According to ML-r2SCAN, W3Cr13 (P-6m2, #187) has a bulk modulus of 158 GPa.

According to ML-r2SCAN with HSE06 band edges, an Y-on-Ca substitution in Ca2HfTiO6 (P4mm, #99) (growth conditions giving the lowest defect formation energy) (remark: further charges may be stable) has a formation energy with Fermi level in mid gap of -1.39 eV.

At the ML-r2SCAN level, a neutral Zr-site vacancy in Pb2ZrTiO6 (PZT 50/50) (P4mm, #99) (Zr-rich chemical potentials) shows a defect formation energy of 13.64 eV.

According to ML-r2SCAN+rVV10, KCa4Ag7S8 (C2/m, #12) has a mean electron mass of 0.30 m_e.

At the ML-r2SCAN+rVV10 level, La(111) deposited on V-terminated 211 MAX-type V2AlC(0001) (remark: this method failed a lab check) shows a work of separation of 3.00 J/m².

At the ML model of the study of a defect (r2SCAN+rVV10, against HSE06's band edges, with one trapped carrier's self-interaction removed) level, a Ba-on-Au substitution in AgAu(OH)2 (C2, #5) (remark: further charges may be stable) shows a defect's formation energy in mid-gap, under the growth that favours it of 3.26 eV.

According to ML-r2SCAN, Pb2YSbO6 (Fm-3m) has a bulk modulus of 148 GPa.

According to ML-r2SCAN, SiSn2Ge3As3 (I212121) has a predicted band gap of 0.00 eV.

According to ML-r2SCAN, the Ni–Ir antisite pair in LaYNiIr (Amm2, #38) (charge: 0) has an energy to exchange two nearby atoms of 0.13 eV.

According to ML-r2SCAN, BaNb2O6 (barium metaniobate) (P63/mcm, #193) has a static permittivity of 20.2.

At the ML-r2SCAN+rVV10 level, Pb(111) on SrMoO3(110) (cubic perovskite structure) (remark: this method failed a lab check) shows a work of separation of 0.76 J/m².

At the ML-RPBE level, the (111) surface of Sr2Ga2O5 (Fmmm) shows an adsorption energy of H by RPBE of -0.09 eV.

According to ML-r2SCAN+U and HSE06, Ti2V8CrFe2O17 (Pc, #7) has an electronic permittivity of 6.49.

At the ML model of a dielectric-dependent hybrid+SOC level, the YAl0.5In0.5O3/Sr0.5Pb0.5ZrO3 heterojunction, (001) orientation, at the in-plane lattice constant of LaScO3 (remark: this method failed a lab check) shows a hole barrier from the first layer into the second of -0.94 eV.

According to ML-PBEsol, RbNbB2O6(011) (Pna21, #33) has an ionization energy of 6.05 eV.

According to ML-r2SCAN+rVV10 with HSE06 band edges, Ir(001) deposited on thortveitite-type Sc2Si2O7(110) has an electron barrier of 2.47 eV.